## C11H9ClO4 (P21)
ML-r²SCAN results
E_ZPE: 197 meV per atom

## scandium iridium fluoride ScIrF₆ (R3̄, rhombohedral)
ML-r²SCAN results
E_ZPE: 55.3 meV per atom

## SbAuC2 (Cm)
ML-r2SCAN+rVV10 results
E_ZPE: 78 meV per atom

## La2Al10InAgTe20 (C2)
ML-r2SCAN+rVV10 results
E_ZPE: 27.6 meV per atom

## barium gold oxide BaAu₂O₄ (P6₃/mmc, hexagonal)
ML-r²SCAN results
E_ZPE: 57.2 meV per atom

## chromium cadmium oxide CrCdO₂ (P6₃/mmc, hexagonal)
ML-r2SCAN+U results
E_ZPE: 59.7 meV per atom

## potassium nickel fluoride K₃Ni₂F₇ (C2, monoclinic)
ML-r2SCAN+U results
E_ZPE: 42.2 meV per atom

## lanthanum magnesium antimonide LaMg₃Sb₃ (R3̄, rhombohedral)
ML-r2SCAN+rVV10 results
E_ZPE: 27.9 meV per atom

## Ti₃GaGeSe₈ (R3m, rhombohedral)
ML-r²SCAN results
E_ZPE: 30.4 meV per atom

## TaZn2NiSbO8 (Cm)
ML-r2SCAN+U results
E_ZPE: 66.5 meV per atom

## barium cadmium antimonide BaCd₂Sb₂ (Pnma, orthorhombic)
ML-r2SCAN+rVV10 results
E_ZPE: 17.0 meV per atom

## ordered Cs₁.₅Rb₀.₅AuH₃ (P3̄m1, trigonal)
ML-r2SCAN+rVV10 results
E_ZPE: 83 meV per atom

## CuSb3P2 (P1)
ML-r²SCAN results
E_ZPE: 30.9 meV per atom

## Sr₆Ca₂ZnTe₃N₄ (P3m1, trigonal)
ML-r2SCAN+rVV10 results
E_ZPE: 33.9 meV per atom

## TlNb₂PS₁₀ (Pc, monoclinic)
ML-r2SCAN+rVV10 results
E_ZPE: 47.1 meV per atom

## ordered Zr₁.₅Ti₁.₅Bi₄O₁₂ (Aea2, orthorhombic)
ML-r2SCAN+rVV10 results
E_ZPE: 58.1 meV per atom

## scandium yttrium oxide ScY₇O₁₂ (I2₁2₁2₁, orthorhombic)
ML-r²SCAN results
E_ZPE: 60.9 meV per atom

## calcium indium aluminum oxide CaInAlO₄ (Cmcm, orthorhombic)
ML-r²SCAN results
E_ZPE: 70.0 meV per atom

## Ba₂InPO₆ (Fm3̄m, cubic)
ML-r²SCAN results
E_ZPE: 63.3 meV per atom

## barium indium telluride BaIn₂Te₄ (P4/nbm, tetragonal)
ML-r2SCAN+rVV10 results
E_ZPE: 18.2 meV per atom

## Na2MnO2 (R3c)
ML-r2SCAN+rVV10 results
E_ZPE: 49.3 meV per atom

## Cs₂Ca₂Ge₂O₇ (P3̄1m, trigonal)
ML-r²SCAN results
E_ZPE: 57.5 meV per atom

## Ta₂N₂C (P6₃/mmc, hexagonal)
ML-r²SCAN results
E_ZPE: 79 meV per atom

## Ga₄Cr₃Si₃O₁₂ (P2₁/c, monoclinic)
ML-r²SCAN results
E_ZPE: 77 meV per atom

## intermetallic Ti₂NiPdSn₂ (Pm, monoclinic)
ML-r²SCAN results
E_ZPE: 33.5 meV per atom

## BaRa₂Hf₂TcF₁₈ (P1̄, triclinic)
ML-r²SCAN results
E_ZPE: 47.0 meV per atom

## CdCuGe₃Te₅S₃ (Pmn2₁, orthorhombic)
ML-r2SCAN+rVV10 results
E_ZPE: 28.4 meV per atom

## RbBi(OCN)₄ (P2₁2₁2, orthorhombic)
ML-r²SCAN results
E_ZPE: 110 meV per atom

## potassium lanthanum tantalum oxide KLa₂TaO₆ (C2/m, monoclinic)
ML-r²SCAN results
E_ZPE: 55.8 meV per atom

## strontium indium oxide Sr₂In₂O₅ (P4/mmm, tetragonal)
ML-r²SCAN results
E_ZPE: 49.2 meV per atom

## intermetallic V₂Zn (Pbcn, orthorhombic)
ML-r²SCAN results
E_ZPE: 37.3 meV per atom

## bismuth scandium oxide BiScO₄ (P2/c, monoclinic)
ML-r²SCAN results
E_ZPE: 64.7 meV per atom